Surrogate-model predictions

According to ML-predicted r²SCAN+rVV10, the cuprite Cu2O(110)/tetragonal PtS(100) interface has a work of separation of 1.8 J/m².
According to ML-predicted r²SCAN+rVV10, P213 RhSi(111) on F-43m BP(111)B (remark: this method failed a lab check: work of separation) has a work of separation of 3.2 J/m².
At the ML-predicted r²SCAN+rVV10 level, Pm-3m ZrRu(111) on Pnma Sr2Si(100) (remark: this method failed a lab check: work of separation) shows a work of separation of 2.4 J/m².
According to ML-predicted r²SCAN+rVV10, the orthorhombic FeAl6(100)/tetragonal Hf2Si(101) interface has a work of separation of 3.5 J/m².
According to ML-predicted r²SCAN+rVV10, Pm-3m YbIn(110) on F-43m NbRuSb(110) (remark: this method failed a lab check: work of separation) has a work of separation of 2.3 J/m².
At the ML-predicted r²SCAN+rVV10 level, R-3 La4Ti3O12(10-14) on Fm-3m LiBr(100) shows a work of separation of 0.5 J/m².
At the ML-predicted r²SCAN+rVV10 level, the rhombohedral RbHoSe2(10-14)/rhombohedral RbLuO2(10-14) interface shows a work of separation of 0.7 J/m².
At the ML-predicted r²SCAN+rVV10 level, the cubic TiIr3(111)/hexagonal Dy(10-10) interface shows a work of separation of 3.9 J/m².
According to ML-predicted r²SCAN+rVV10, the cubic Cu3Au(110)/cubic ZrB12(110) interface has a work of separation of 3.6 J/m².
According to ML-predicted r²SCAN+rVV10, the fcc Ni(100)/tetragonal InGaP2(001) [zincblende (100)] interface (remark: this method failed a lab check: work of separation) has a work of separation of 3.4 J/m².
According to ML-predicted r²SCAN+rVV10, the cubic FeRh(100)/hexagonal VB2(10-12) interface has a work of separation of 5.3 J/m².
According to ML-predicted r²SCAN+rVV10, the orthorhombic RuSb2(110)/orthorhombic Ca2Ge(001) interface has a work of separation of 1.3 J/m².
At the ML-predicted r²SCAN+rVV10 level, I-43d Y2C3(110) on Fm-3m Ag(110) shows a work of separation of 2 J/m².
According to ML-predicted r²SCAN+rVV10, I4/mcm V5Si3(101) on Im-3m Nb(110) has a work of separation of 4.4 J/m².
According to ML-predicted r²SCAN+rVV10, Fm-3m Cu(110) on P-3m1 Ho2O2Se(01-11) (remark: this method failed a lab check: work of separation) has a work of separation of 1.4 J/m².
According to ML-predicted r²SCAN+rVV10, the tetragonal CoPt(101)/marcasite-type NiSb2(010) interface has a work of separation of 2 J/m².
At the ML-predicted r²SCAN+rVV10 level, the hexagonal Zr5Ge3(0001)/CrB-type NiB(111) interface shows a work of separation of 3 J/m².
According to ML-predicted r²SCAN+rVV10, the tetragonal Hf5Te4(100)/cubic CdTe(110) interface (remark: this method failed a lab check: work of separation) has a work of separation of 0.4 J/m².
At the ML-predicted r²SCAN+rVV10 level, the tetragonal Ba3SiO5(110)/monoclinic YTaO4(001) interface shows a work of separation of 1.9 J/m².
According to ML-predicted r²SCAN+rVV10, the perovskite GdGaO3(110)/paraelectric BaAl2O4(0001) interface has a work of separation of 2.5 J/m².
At the ML-predicted r²SCAN+rVV10 level, the fcc Cu(110)/tetragonal SrMoO4(101) interface (remark: this method failed a lab check: work of separation) shows a work of separation of 0.8 J/m².
According to ML-predicted r²SCAN+rVV10, the AlB2-type YSi2(11-20)/hexagonal MnSb(10-10) interface has a work of separation of 1.2 J/m².
According to ML-predicted r²SCAN+rVV10, the hexagonal Pt2Si3(10-10)/SnSe(010) (Cmcm) interface (remark: this method failed a lab check: work of separation) has a work of separation of 0.7 J/m².
According to ML-predicted r²SCAN+rVV10, Mo(110) on Al-terminated Ti2AlN(0001) (remark: this method has passed no lab check, and failed one on pairs that react) has a work of separation of 4.6 J/m².